crystal  symmetry  method  optical reflectivity R at 633 nm [%]
ScAlB3  Cmcm, #63  ML-r2SCAN meta-GGA  44.7
ScGa21Pt2Rh4N2  P4/mmm, #123  ML-r2SCAN meta-GGA  52.9
CrTeS4  P2/m  ML-r²SCAN+rVV10  37.5
Mg6Ir11Ge6  Pmmm  ML-r2SCAN meta-GGA  51.3
Sr4RuGe3  P4/mmm, #123  ML-r2SCAN meta-GGA  51.3
Y4Mn5Pd16S10  Immm, #71  ML-r2SCAN meta-GGA  45.3
In4Pd2AgAu  R-3m, #166  ML-r2SCAN meta-GGA  73.8
TiAlSiP  P-3m1, #164  ML-r2SCAN meta-GGA  46.3